* Y10Al30Pt3Au2 in No. 140: ML-r²SCAN DOS at EF 0.275 per eV per atom